These calculated values have been blurred a little, so none is exact

| Compound | Space group | System | Method | Remark | Result |
|---|---|---|---|---|---|
| monoclinic HfO2 | P21/c | single N interstitial paired with Ti at a site normally held by Hf at nearest-neighbour distance | approximate HSE06 | a lower state of Ti_Hf–N_i(-4) may be missing; Ti_Hf–N_i can rearrange into a lower defect; N_i(-3) can rearrange into a lower defect; the host may rearrange around N_i(-3); N_i can rearrange into a lower defect | energy lowering upon pairing, Ti_Hf(-1) + N_i(-3) → Ti_Hf–N_i(-4) -0.27 eV |
| SiC | P63mc | interstitial Ge atoms carrying total charge +2, 4H | approximate r2SCAN | - | migration barrier (within the (0 0 1) plane) 2.36 eV |